Machine-learning estimates for possibly hypothetical materials.

We ran ML-r²SCAN+rVV10 on amorphous S-Ga-Ge (12 at.% Ga and 9 at.% Ge, balance S) (remark: a learned potential made the glass) and found that its ΔE<sub>f</sub> is -0.21 eV per atom.
We ran ML-HSE06 on HgSi2Bi2 (C2/m) and found that its predicted VBM–CBM gap is 0.00 eV.
When trigonal La<sub>3</sub>Al<sub>14</sub>Ga<sub>3</sub>Ru<sub>2</sub>Pt<sub>7</sub> (P-3m1) is calculated with ML-r2SCAN, the incompressibility is 127 GPa.
When amorphous N-Ti-C-H (29 at.% Ti, 13 at.% C and 10 at.% H, balance N, density 2.928 g/cm³) is calculated with ML-r²SCAN+rVV10 (remark: a learned potential made the glass), the Young's modulus of elasticity is 285 GPa.
When amorphous WSiYON (22.4 at.% W, 6.7 at.% Si, 2.9 at.% Y, 34 at.% O and 34 at.% N) is calculated with ML-r²SCAN+rVV10 (remark: a learned potential made the glass), the ΔE<sub>f</sub> is -1.65 eV per atom.
When a Si dopant on a Ga site in monoclinic indium gallium antimonide InGa<sub>2</sub>Sb<sub>3</sub> (Cc) is calculated with ML-r²SCAN+rVV10 with HSE06 band edges (remark: further charges may be stable), the donor level (+1/0) above E<sub>v</sub> is 0.66 eV.
When triclinic Hg<sub>3</sub>O<sub>2</sub>Br<sub>2</sub> (P-1) is calculated with ML-r2SCAN, the m<sub>h</sub> is 1.69 m_e.
We ran ML-r2SCAN on trigonal hafnium aluminum silicide Hf<sub>3</sub>Al<sub>4</sub>Si<sub>4</sub> (10-11) (P-31m) and found that its electron work function is 4.12 eV.
When a F vacancy in orthorhombic calcium aluminum fluoride Ca<sub>3</sub>Al<sub>2</sub>F<sub>12</sub> (Pnnm) is calculated with ML-r²SCAN with HSE06 band edges (remark: further charges may be stable), the donor level (+1/0) above E<sub>v</sub> is 7.36 eV.
We ran ML-r²SCAN with HSE06 band edges on an O dopant on a S site in trigonal zinc sulfide ZnS (P3m1) (Δμ at the growth limit of lowest defect ΔH<sub>f</sub>) (remark: further charges may be stable) and found that its defect formation enthalpy with the Fermi energy at midgap is 0.56 eV.
We ran ML-r²SCAN with HSE06's shift on amorphous Se-Ge-As-Sn (32 at.% Ge, 17 at.% As and 5 at.% Sn, balance Se) (remark: a learned potential made the glass; this method failed a lab check) and found that its predicted Tauc gap energy E<sub>T</sub> is 0.96 eV.
When single-layer PbI<sub>2</sub> on an In(001) electrode is calculated with ML-r²SCAN+rVV10 with HSE06 band edges (remark: this method failed a lab check), the n-type Schottky barrier is -0.20 eV.
When an YPd<sub>3</sub>(100)/hexagonal Si<sub>3</sub>N<sub>4</sub>(10-10) stack is calculated with ML-r²SCAN+rVV10 with HSE06 band edges (remark: this method failed a lab check), the n-type Schottky barrier is 3.69 eV.
When a (0001) slab of rhombohedral Pd<sub>3</sub>Ba<sub>8</sub> intermetallic (R-3) is calculated with ML-r²SCAN+rVV10, the electron work function is 2.48 eV.
We ran ML-r²SCAN+rVV10 on Hf(0001) on YVO4(100) (zircon structure) (remark: this method failed a lab check) and found that its interface separation energy is 2.22 J/m².
When a Mg dopant on an Y site in monoclinic YCuTeS (P2<sub>1</sub>/c) is calculated with ML-HSE06 (remark: further charges may be stable), the acceptor level (0/-1) above E<sub>v</sub> is 0.02 eV.